Estimates only: a machine-learned model predicted what each named method would give, and no value below is a calculation or measurement. Some random noise has been added.

Note that the estimated r2SCAN+rVV10 relaxed work of separation (impurity left on the energetically preferred surface) for the Ir(111)/In2O3(0001) (corundum structure) stack with 8.9 atoms of hydrogen per square nanometre between the layers (remark: this method failed a lab check: a work of adhesion's change between two substrates) is 0.5 J m⁻².
For a system consisting of a layer of Bi(0001) on a substrate of PtSi(111) (MnP structure) with oxygen impurities at 6.0e14 cm⁻² sandwiched between them (remark: this method has passed no lab check, and failed one on pairs that react), the estimated r2SCAN+rVV10 impurity-modified work of separation is 0.6 J m⁻².
Turning to the interface between CuZn(110) and MgO(110) (rock salt structure) containing 2.7 atoms/nm² of chlorine (remark: not checked against measurements), the estimated r2SCAN work of adhesion (energy per area to part the interface into relaxed surfaces, leaving the impurity where the energy is lower) amounts to 1.00 J m⁻².
In the case of the TiAl(101)/Al-terminated V2AlC(0001) (211 MAX structure) interface with 0.86 ML of fluorine (remark: not checked against measurements), the relaxed interfacial work of separation from estimated r2SCAN is 0.5 J m⁻².
The estimated r2SCAN value of the relaxed work of separation for the In(101)/NiSi2(110) (fluorite structure) stack with fluorine at a dose of 8.8e14 cm^-2 between the layers (remark: not checked against measurements) is 0.4 J m⁻².
[estimated r2SCAN] The separation energy per unit area (after relaxation, impurity kept on the side that minimizes the energy) for Cu(111) on Ti2N(111) (anti-rutile structure) with 10.9 atoms/nm² of sulfur between them (remark: not checked against measurements) is 1.4 J m⁻².
We report the estimated r2SCAN+rVV10 relaxed work of separation (cost per unit area of detaching the film, with the impurity on the more favourable face) for the interface between Os(0001) and CaF2(111) (fluorite structure) containing 1/2 ML of chlorine (remark: this method failed a lab check: a work of adhesion's change between two substrates) as 0.35 J m⁻².
For the relaxed interfacial work of separation of NiAl(110)/YF3(010) (β-YF3 structure) with boron at a coverage of 1/2 ML between film and substrate (remark: this method failed a lab check: a work of adhesion's change between two substrates), estimated r2SCAN+rVV10 yields about 0.33 J m⁻².
The estimated r2SCAN+rVV10 value of the interfacial work of separation for TiN(001) in contact with Zr-terminated SrZrO3(010) (orthorhombic perovskite structure) across an interface containing 1.1e15 boron atoms per square centimetre (remark: this method failed a lab check: a work of adhesion's change between two substrates) is 2.01 J m⁻².
The table lists the estimated r2SCAN relaxed work of separation (impurity left on the energetically preferred surface) for Ag(001) in contact with TiN(001) (rock salt structure) across an interface containing nitrogen at a coverage of 0.20 ML (remark: not checked against measurements) as about 0.95 J m⁻².
Here the work of separation (relaxed separated slabs minus the joined interface, per unit area, with the impurity on its preferred side) for TiAl(101) deposited over 9.7e14 hydrogen atoms per square centimetre on ZrO2-terminated BaZrO3(001) (cubic perovskite structure) (remark: not checked against measurements) is given by estimated r2SCAN as 0.6 J m⁻².
For the impurity-modified work of separation of Pt(111) in contact with ZrO2(001) (baddeleyite structure) across an interface containing 6.5 atoms of zirconium per square nanometre (remark: this method failed a lab check: a work of adhesion's change between two substrates), estimated r2SCAN+rVV10 yields about 2.7 J m⁻².
The estimated r2SCAN functional places the relaxed separation energy per unit area for Pb(001) bonded to TaSi2(11-21) (C40 structure) with hydrogen at an areal density of 5.2 nm^-2 in between (remark: not checked against measurements) at 0.7 J m⁻².
Q: What is the estimated r2SCAN relaxed work of adhesion for Mo(110) on LaScO3(100) (orthorhombic perovskite structure) with aluminum at 0.25 monolayer coverage where the two meet (remark: not checked against measurements)? A: about 0.9 J m⁻².
With the estimated r2SCAN functional, the separation energy per unit area (after relaxation, impurity kept on the side that minimizes the energy) for the Rh(001)/CaF2(111) (fluorite structure) junction incorporating oxygen at 4.9 atoms per nm² (remark: not checked against measurements) works out to 0.4 J m⁻².
The work of separation after relaxation for Sn(100) on Ti-terminated Ti5Si3(0001) (Mn5Si3 structure) with 1/3 ML of fluorine between them (remark: this method has passed no lab check, and failed one on pairs that react), according to estimated r2SCAN+rVV10, is 1.6 J m⁻².
For the Cu(111)/Li2SiO3(100) (lithium metasilicate structure) interface with a sheet density of 2.7e14 hydrogen atoms per cm² (remark: this method failed a lab check: a work of adhesion's change between two substrates), estimated r2SCAN+rVV10 gives the impurity-modified work of separation as 0.6 J m⁻².
Note that the estimated r2SCAN+rVV10 relaxed film-substrate work of separation for a layer of Ag(111) on a substrate of YB6(111) (calcium hexaboride structure) with 6.9 atoms of titanium per square nanometre sandwiched between them (remark: this method has passed no lab check, and failed one on pairs that react) is about 2.7 J m⁻².
